Estimates, from a fitted model

Columns: ML-estimated highest phonon frequency [cm⁻¹]; ML-estimated Debye temperature [K]; ML-estimated indentation hardness [GPa]
Na2RuF6: 600 322 2.5
Fe1.0583Cr0.0327Al1.908O4: 790 686 13
Cs2PtN2: 1100 143 2.1
CsIn(NH2)4: 3300 292 1.9
Pnma RbTeCN: 2200 136 1.1
CaGd2MgO5: 670 454 8
Cu2BeGeSe4: 500 301 4.0
Co3Sn2SO: 490 333 5.8
Li0.94Co0.9Cu0.1O2: 640 548 6.7
Co0.98Fe0.02BiPO5: 1100 370 4.8
SrLa4Ag2C4O16: 1500 365 4.7
KPbOCl: 470 164 0.9
EuMgH4: 1400 416 4.0
AsEu4FeIn2O13: 750 407 9
SrSiV2O8: 1100 474 7.4
Zr0.92Co0.08O2: 760 559 11
P21/c Rb4CoWC8I3O8: 1900 187 2.3
BiTiO3: 710 363 6.1
TiSn3O8: 800 587 11
cesium hexafluorostannate(IV): 560 174 0.9
CrAg(AsS3)2: 450 233 1.5
ScSnOs3: 290 314 8
thallium dilead pentabromide: 140 115 0.30
La3Sc6NO2: 460 335 3.8
rhodium tribromide: 250 164 1.7
LiClO3: 1000 352 1.6
CBrNCl2: 1800 156 0.9
Br6Cs2Re: 230 114 0.9
FeHSO5: 2300 462 4.8
trigonal VAg2HO4 (P3112): 1700 223 2.6
TaSe1.74S0.26: 340 202 3.1
Na3PrCl6: 250 231 0.76